Learned estimates of DFT results for real and hypothetical materials:

Compound  Method  Remark  Electron injection barrier [eV]
MoSSe monolayer (S side down)/Sb(01-12)  ML-r2SCAN+rVV10 with HSE06 band edges  this method failed a lab check  0.24
GaSe monolayer/Os(10-10)  ML-r2SCAN+rVV10 with HSE06 band edges  this method failed a lab check  0.99
monolayer MoS2 on NiSi2(111)  ML-r2SCAN+rVV10 with HSE06 band edges  this method failed a lab check  0.50
MoTe2 monolayer/In(101)  ML-r2SCAN+rVV10 with HSE06 band edges  this method failed a lab check  0.36
HfSe2 monolayer/RuAl(110)  ML-r2SCAN+rVV10 with HSE06 band edges  this method failed a lab check  0.29
Bi2Te3 monolayer/RhTe2  ML-r2SCAN+rVV10 with HSE06 band edges  this method failed a lab check  -0.23
arsenene monolayer/Ga(010)  ML-r2SCAN+rVV10 with HSE06 band edges  this method failed a lab check  0.72
monolayer TiS3 on VS2  ML-r2SCAN+rVV10 with HSE06 band edges  this method failed a lab check  0.80
phosphorene monolayer/Ru(0001)  ML-r2SCAN+rVV10 with HSE06 band edges  this method failed a lab check  0.51
BiOI monolayer/Pt(110)  ML-r2SCAN+rVV10 with HSE06 band edges  this method failed a lab check  -0.31
PtS2 monolayer/Mg(10-10)  ML-r2SCAN+rVV10 with HSE06 band edges  this method failed a lab check  1.13
GeS monolayer/Ni(111)  ML-r2SCAN+rVV10 with HSE06 band edges  this method failed a lab check  0.93
antimonene monolayer/Ir(110)  ML-r2SCAN+rVV10 with HSE06 band edges  this method failed a lab check  0.96
monolayer α-In2Se3 (octahedral In down) on Ru(10-11)  ML-r2SCAN+rVV10 with HSE06 band edges  this method failed a lab check  -0.09
GeSe monolayer/Sn(101)  ML-r2SCAN+rVV10 with HSE06 band edges  this method failed a lab check  0.93
SnO monolayer/Ti2CCl2  ML-r2SCAN+rVV10 with HSE06 band edges  this method failed a lab check  2.63
monolayer PtS2 on Bi(01-12)  ML-r2SCAN+rVV10 with HSE06 band edges  this method failed a lab check  0.65
monolayer BiOBr on NbSe2  ML-r2SCAN+rVV10 with HSE06 band edges  this method failed a lab check  0.87
PtS2 monolayer/Au(100)  ML-r2SCAN+rVV10 with HSE06 band edges  this method failed a lab check  0.91
ZrS3 monolayer/IrTe2  ML-r2SCAN+rVV10 with HSE06 band edges  this method failed a lab check  0.43
monolayer MoTe2 on Sn(100)  ML-r2SCAN+rVV10 with HSE06 band edges  this method failed a lab check  0.56
MoSSe monolayer (Se side down)/Ta2Se  ML-r2SCAN+rVV10 with HSE06 band edges  this method failed a lab check  0.41
ZrS3 monolayer/Sb(0001)  ML-r2SCAN+rVV10 with HSE06 band edges  this method failed a lab check  0.13
monolayer PtS2 on Au(111)  ML-r2SCAN+rVV10 with HSE06 band edges  this method failed a lab check  0.85